Within ML-r²SCAN+rVV10, monolayer ZrS2 on NbN(100) is found to have an ideal work of separation (unrelaxed) of 1.72 J/m^2. Within ML-r²SCAN+rVV10, monolayer PbI2 on CuZn(110) is found to have an ideal work of separation (unrelaxed) of 0.27 J/m^2. single-layer WSe$_2$ on an In (101) electrode was studied in ML-r²SCAN+rVV10, where its ideal work of separation (unrelaxed) equals 0.39 J/m^2. single-layer ZrNCl on a Zn (0001) electrode was studied in ML-r²SCAN+rVV10, where its ideal work of separation (unrelaxed) equals 0.31 J/m^2. single-layer GeS on an Os (10-10) electrode was studied in ML-r²SCAN+rVV10, where its ideal work of separation (unrelaxed) equals 3.54 J/m^2. single-layer GeSe on a HfN (100) electrode was studied in ML-r²SCAN+rVV10, where its ideal work of separation (unrelaxed) equals 1.68 J/m^2. Within ML-r²SCAN+rVV10, monolayer ZrSe2 on Bi(01-12) is found to have an ideal work of separation (unrelaxed) of 0.37 J/m^2. single-layer PdS$_2$ on an As (0001) electrode was studied in ML-r²SCAN+rVV10, where its ideal work of separation (unrelaxed) equals 0.28 J/m^2.